Neural-network predictions for materials that may not exist (not simulated directly):

In₂O₁₃Te₅ in P1̄ by ML-r2SCAN+rVV10 => distance to the next valence band 0.031 eV
Rh₂S₃Sn₃ in R3̄ by ML-r²SCAN => distance to the next valence band 0.822 eV
NaO₂PaSe in P1̄ by ML-r²SCAN => distance to the next valence band 0.089 eV
CdS₂Zn in I4̄2d by ML-r2SCAN+rVV10 => distance to the next valence band 0.000 eV
Cs₃P in P6₃/mmc by ML-r2SCAN+rVV10 => distance to the next valence band 0.011 eV
RbH7C6SeN2O2 in P21/c by ML-r2SCAN+rVV10 => distance to the next valence band 0.001 eV
BaAgInTe3 in P21/m by ML-r2SCAN+rVV10 => distance to the next valence band 0.159 eV
LaTaS4 in C2/c by ML-r2SCAN+rVV10 => distance to the next valence band 0.135 eV
AsK₂Tl in P2₁/m by ML-r2SCAN+rVV10 => distance to the next valence band 0.021 eV
Br₅P₄S₆Ta in P1̄ by ML-r2SCAN+rVV10 => distance to the next valence band 0.013 eV
As₂Cs₂H₂O₇ in C2/c by ML-r²SCAN => distance to the next valence band 0.000 eV
BaVS3 in Cc by ML-r2SCAN+rVV10 => distance to the next valence band 0.068 eV
Al₁₀MgO₁₆ in R3m by ML-r2SCAN+rVV10 => distance to the next valence band 0.008 eV
Br₈CeNa₂Sr in P2/m by ML-r2SCAN+rVV10 => distance to the next valence band 0.056 eV
Be₂H₇Mg₃P in P4/nmm by ML-r2SCAN+rVV10 => distance to the next valence band 0.009 eV
O₈S₃Zn₂ in C2/c by ML-r²SCAN => distance to the next valence band 0.002 eV
CdCs₂Te₂ in Ibam by ML-r²SCAN => distance to the next valence band 0.002 eV
B₃Ga₂Li₂O₉Rb in P2/c by ML-r²SCAN => distance to the next valence band 0.000 eV
CsRbHgBr4 in P21/m by ML-r2SCAN+rVV10 => distance to the next valence band 0.004 eV
C₁₄H₁₆N₂NiO₆ in P2₁/c by ML-r2SCAN+rVV10 => distance to the next valence band 0.014 eV
GaLaNdO₁₀Sn₂Tl in P1̄ by ML-r²SCAN => distance to the next valence band 0.011 eV
BCa₉Mo₃O₂₁Sc in P2₁/m by ML-r²SCAN => distance to the next valence band 0.002 eV
C₄H₉CaCl₂P₃O₁₁ in P1̄ by ML-r2SCAN+rVV10 => distance to the next valence band 0.010 eV
C₁₃H₁₃ClN₄O₆ in P1̄ by ML-r2SCAN+rVV10 => distance to the next valence band 0.042 eV
NaLi2NpCl6 in R3 by ML-r2SCAN+rVV10 => distance to the next valence band 0.041 eV
AgFrS₃Th in Cmcm by ML-r2SCAN+rVV10 => distance to the next valence band 0.006 eV
Al₄CaMg₂Se₁₀ in P1 by ML-r2SCAN+rVV10 => distance to the next valence band 0.073 eV
Ca₂MnO₉Zr₃ in P2₁/c by ML-r²SCAN => distance to the next valence band 0.001 eV
AgO₂₀P₄Y₃Zn₄ in P1̄ by ML-r²SCAN => distance to the next valence band 0.060 eV
Hf₇O₃₂WZr₈ in I4̄2m by ML-r²SCAN => distance to the next valence band 0.091 eV
CsF₅ORb₂Ti in I4mm by ML-r²SCAN => distance to the next valence band 0.001 eV
F₇NdSi in P2₁/c by ML-r²SCAN => distance to the next valence band 0.000 eV